{"formula": "EuH11NZn2", "sg": "Pnma", "xc": "ML-r2SCAN meta-GGA", "electron effective mass [m_e]": 0.7}